Estimates, from a fitted model

compound | ML-estimated phononic thermal conductivity [W/(m K)]
Dy1 Rh1 Sn2 2.74
Mn0.6Rh0.4Si4 7.5
Te2PbO2 [Pnma] 1.38
Ni1 O6 Os1 6.7
As1 Be2 Ni3 6.4
Sr0.06Eu0.94Ni1.92P2 5.5
Bi2 Mg2 Sr1 4.03
As4 Cd1 Ga4 O1 7.4
Ag3BSe3 0.352
Ba1 Cd1 Co1 Ge2 Li2 2.07
Al4 Ca6 Ga1 Sb9 1.12
Nb0.86Ru0.6Co0.4Sb 4.01
Ga1 Nb2 O2 8.6
La6Ge7 2.54
Sr0.95Eu0.05Zn2Sb2 1.61
BaAg4Te8 0.431
Ta0.8Nb0.2 34.1
cubic Re1 Se1 Te1 [F-43m, #216] 10.4
CdSnSb2 2.74
O1 Tc1 Te1 10.1
La0.91Fe4Y11.57Eu0.4 1.91
As7 Cu9 La2 Na3 1.29
Ca11InSb9 0.97
Mn4 P3 Rb1 4.66